According to ML-r2SCAN meta-GGA, a crystalline Nb3TaC4 gate on a-Al2O3, with 7 interfacial O atoms per nm² (remark: a learned potential made the glass; this method failed a lab check) has an effective work function (EWF) of 4.57 eV. At the ML-r2SCAN meta-GGA level, crystalline Zr3NbN4 on amorphous ZrO2 with 7 O/nm² between them (remark: a learned potential made the glass; this method failed a lab check) shows an effective work function (EWF) of 4.38 eV. According to ML-r2SCAN meta-GGA, a largely disordered HfIr gate on a-HfSiO4, with 4.5 interfacial O atoms per nm² (remark: a learned potential made the glass; this method failed a lab check) has an effective work function (EWF) of 4.27 eV. At the ML-r2SCAN meta-GGA level, Au3Tl on amorphous SiO2 (remark: a learned potential made the glass; this method failed a lab check) shows an effective work function (EWF) of 4.04 eV. According to ML-r2SCAN meta-GGA, a crystalline LuV gate on a-SiO2 (remark: a learned potential made the glass; this method failed a lab check) has an effective work function (EWF) of 3.21 eV. At the ML-r2SCAN meta-GGA level, crystalline Zr3AlN4 on amorphous Al2O3 (remark: a learned potential made the glass; this method failed a lab check) shows an effective work function (EWF) of 3.95 eV. At the ML-r2SCAN meta-GGA level, a Ni3Fe gate on a-HfO2 (remark: a learned potential made the glass; this method failed a lab check) shows an effective work function (EWF) of 4.27 eV. According to ML-r2SCAN meta-GGA, a Mo3Ru gate on a-HfO2 (remark: a learned potential made the glass; this method failed a lab check) has an effective work function (EWF) of 3.93 eV. According to ML-r2SCAN meta-GGA, a crystalline RhZr gate on a-HfO2, with 2 interfacial O atoms per nm² (remark: a learned potential made the glass; this method failed a lab check) has an effective work function (EWF) of 3.79 eV. At the ML-r2SCAN meta-GGA level, a crystalline TaTiMn2 gate on a-HfO2, with 2 interfacial O atoms per nm² (remark: a learned potential made the glass; this method failed a lab check) shows an effective work function (EWF) of 3.85 eV. At the ML-r2SCAN meta-GGA level, an AlBe gate on a-ZrO2, with 2 interfacial O atoms per nm² (remark: a learned potential made the glass; this method failed a lab check) shows an effective work function (EWF) of 3.63 eV. At the ML-r2SCAN meta-GGA level, a crystalline ZrWC2 gate on a-HfO2 (remark: a learned potential made the glass; this method failed a lab check) shows an effective work function (EWF) of 4.01 eV.